Values estimated by a neural network for materials that may not exist:

| Crystal | Space group | Case | Functional | Result |
|---|---|---|---|---|
| (310) Y₃PdSn₃ surface | C2/m | - | ML-RPBE | S adsorption energy (RPBE) -2.36 eV |
| (001) Fr₂Li₂SiO₄ surface | P1̄ | - | ML-r2SCAN | energy of hydrogen adsorption with the regularized-restored SCAN (r²SCAN) functional 0.67 eV |
| (101) In₃AlAs₄ surface | I4̄2m | - | an ML model of the study of adsorption in HSE06+D4 (starting from r²SCAN's structures) | CO adsorption energy (HSE06+D4) -0.49 eV |
| VNi20Al2B6 | Fm-3m | (111) surface | ML-RPBE | H adsorption energy (RPBE) -0.45 eV |
| (112̄0) BaNi₃B₂ surface | P3m1 | - | ML-RPBE | O adsorption energy (RPBE) -1.55 eV |
| (114) Fe₅Ga₂Sn surface | I4/mmm | - | ML-RPBE | H adsorption energy (RPBE) -0.65 eV |
| (130) Si₃NiC₃ surface | Cmcm | - | ML-r2SCAN | r²SCAN adsorption energy of CO -1.59 eV |
| Ir3Au | Pm-3m | (111) surface | ML-BEEF-vdW, on RPBE's structures | adsorption energy ΔE_H calculated with the BEEF-vdW functional -0.34 eV |
| CaPTi8C3N7 | R3m | (0001) surface | ML-RPBE | N adsorption energy (RPBE) 0.30 eV |
| (221̄) Cu₃Sc₅In₂S₁₀ surface | P2/m | - | ML-RPBE | S adsorption energy (RPBE) -0.04 eV |
| (100) Ti₇TeN₃O₂ surface | C2 | - | ML-r2SCAN | energy of fluorine adsorption with the regularized-restored SCAN (r²SCAN) functional -2.49 eV |
| Mn5AgAs2 | P4/nmm | (001) surface | ML-RPBE | H adsorption energy (RPBE) 0.18 eV |
| (101̄2) RhPd₇Pt₄ surface | P3̄m1 | - | ML-RPBE | O adsorption energy (RPBE) 0.92 eV |
| MgNb3O8 | P1 | (-111) surface | ML-RPBE | H adsorption energy (RPBE) -0.05 eV |
| CrMn2Pd | Fm-3m | (110) surface | an ML model of the study of adsorption in HSE06 (starting from r²SCAN's structures) | H adsorption energy (HSE06) -0.66 eV |
| (201) Th₂Ru₂Co surface | P4/mbm | - | an ML model of the study of adsorption in HSE06 (starting from r²SCAN's structures) | O adsorption energy (HSE06) -1.94 eV |
| (001) Mo₂Ru₃ surface | I4/mmm | - | an ML model of the study of adsorption in HSE06 (starting from r²SCAN's structures) | CO adsorption energy (HSE06) -1.96 eV |
| (011̄2) Hf₄BiSb₃ surface | R3̄m | - | ML-RPBE | H adsorption energy (RPBE) -0.79 eV |
| (100) PrZnGa₂ surface | Cmmm | - | ML-BEEF-vdW, on RPBE's structures | adsorption energy ΔE_H calculated with the BEEF-vdW functional -0.35 eV |
| (001) IrPt₇ surface | Pmma | - | ML-r2SCAN | r²SCAN adsorption energy of H₂O -0.73 eV |
| Ca3Ni8Cu | R-3m | (0001) surface | ML-RPBE | ΔE_ads(OH) at the RPBE level -1.16 eV |
| (110) Y₆Si₂Bi surface | Immm | - | ML-RPBE | O adsorption energy (RPBE) -3.43 eV |
| Sc6NiP2 | P-62m | (11-21) surface | ML-RPBE | H adsorption energy (RPBE) -1.12 eV |
| (001) Sr₂FeRuSi₂ surface | P1 | - | ML-r2SCAN | r²SCAN adsorption energy of OH -1.92 eV |
| (100) Zr₃H₅ surface | C2/m | - | ML-RPBE | ΔE_ads(CO) at the RPBE level -1.77 eV |
| (101̄) Cu₂Zn₃Ga surface | C2/m | - | ML-r2SCAN | r²SCAN adsorption energy of NH₃ -0.61 eV |
| (100) zircon-type yttrium vanadate surface | - | - | ML-RPBE | O adsorption energy (RPBE) 3.51 eV |
| (103) OSb surface | Immm | - | an ML model of the study of adsorption in HSE06+D4 (starting from r²SCAN's structures) | OH adsorption energy (HSE06+D4) 0.18 eV |
| (011) Pr₂HfS₅ surface | Pnma | - | ML-RPBE | ΔE_ads(COOH) at the RPBE level 0.13 eV |
| (0001) SrHf₄S₈ surface | R3̄m | - | ML-RPBE | H adsorption energy (RPBE) 0.45 eV |
| Ir4GaGe3 | R3 | (02-21) surface | an ML model of the study of adsorption in HSE06 (starting from r²SCAN's structures) | H adsorption energy (HSE06) -0.62 eV |
| (101̄0) Nb₂MoCo₃ surface | P6₃/mmc | - | ML-RPBE | ΔE_ads(OH) at the RPBE level -1.50 eV |